Estimates from a network trained on simulations (not simulated directly).

With ML-r2SCAN+rVV10, we obtain for Y8P3Te3S in R-3m an rms electron group velocity at E_F of 3.84 ×10⁵ m/s.

Calculations on La12Ni6P in Pnma with ML-r2SCAN yield an rms electron group velocity at E_F of 1.76 ×10⁵ m/s.

With ML-r2SCAN, we obtain for LaRu4As12 in Im-3 an rms electron group velocity at E_F of 2.18 ×10⁵ m/s.

With ML-r2SCAN, we obtain for Sr2Zr3Sn4Bi4Pb6 in I-4m2 an rms electron group velocity at E_F of 5.25 ×10⁵ m/s.

Calculations on Ba2Pt6InSb in R-3m with ML-r2SCAN yield an rms electron group velocity at E_F of 3.90 ×10⁵ m/s.

With ML-r2SCAN, we obtain for LaCu3Al9 in C2/m an rms electron group velocity at E_F of 6.92 ×10⁵ m/s.

With ML-r2SCAN, we obtain for Ti6HfIn2 in P-62m an rms electron group velocity at E_F of 1.69 ×10⁵ m/s.

Calculations on FeNiC3 in Cmcm with ML-r2SCAN yield an rms electron group velocity at E_F of 2.95 ×10⁵ m/s.

With ML-r2SCAN+rVV10, we obtain for Ni2PtSe6 in C2/m an rms electron group velocity at E_F of 4.19 ×10⁵ m/s.

Calculations on Pt3AgSr4 in R-3m with ML-r2SCAN yield an rms electron group velocity at E_F of 7.04 ×10⁵ m/s.

Calculations on BaGa4SnBi2 in P4/mmm with ML-r2SCAN+rVV10 yield an rms electron group velocity at E_F of 8.8 ×10⁵ m/s.

With ML-r2SCAN, we obtain for Sc4Re3In in P4/mmm an rms electron group velocity at E_F of 4.80 ×10⁵ m/s.